Machine-learning estimates, not calculations

4H-SiC, v_{Si}-mediated Zr_{Si} diffusion, +2 charge state by ML-predicted DFT (r2SCAN) → migration barrier 5.17 eV